crystal; functional; remark; valence band discontinuity ΔE_v (positive if higher in the film) [eV]
M'-GdTaO4(010) covered by rock-salt LiF(100); ML-r2SCAN+rVV10 with HSE06 band edges; 4f levels left out; -1.8